The following values are all machine-learning estimates of the named functional's results, rather than calculations or measurements. Some random noise has been added.

Q: What is the surrogate r2SCAN interfacial segregation energy (energy at the preferred interface site, taking the semiconductor interior as zero) for interstitial Zn at the interface of SiGe(001) with an overlayer of Ti (hcp) (remark: an idealized interface)? A: -2.5 eV.
Modelling a substitutional Sb atom placed at the amorphous Al2Ti2O7-on-Si(001) interface (remark: an idealized interface; a learned potential made the glass) with surrogate r2SCAN, one finds that the minimum segregation energy (interface minus semiconductor interior, at the most favourable site) is about -0.3 eV.
Estimated dopant segregation energy for a single Si atom replacing Ge placed at the HfC-on-Ge(111) interface (remark: an idealized interface) (surrogate r2SCAN): about -0.1 eV.
The surrogate r2SCAN dopant segregation energy for the Hf interstitial at the interface of Ti3Rh5 on Si(111) (remark: an idealized interface) is -3.30 eV.
Method: surrogate r2SCAN; property: interface segregation energy (lowest-energy interface site minus semiconductor bulk site); structure: S on the Si sublattice at the interface of Er on SiGe(001) (remark: an idealized interface); value: about -5.5 eV.
For the bulk-to-interface segregation energy for an extra Na atom between lattice sites at the Ti2AlN/Si(001) interface (remark: an idealized interface), the surrogate r2SCAN value is -1.30 eV.
We report the surrogate r2SCAN dopant segregation energy (positive if the dopant prefers the semiconductor interior to every interface site) for S at a site normally held by Si at the boundary between Si(001) and a film of Ca (remark: an idealized interface) as -4.67 eV.
System: amorphous HfO2 on Ge(001) with a single Pt interstitial at the interface (remark: an idealized interface; a learned potential made the glass); functional: surrogate r2SCAN; dopant segregation energy: -1.02 eV.
The segregation energy (energy change on moving the dopant from inside the semiconductor to its most stable interface site) for Fe at an interstitial site located at the Si(110)/VN (rock salt) boundary (remark: an idealized interface), according to surrogate r2SCAN, is -1.2 eV.
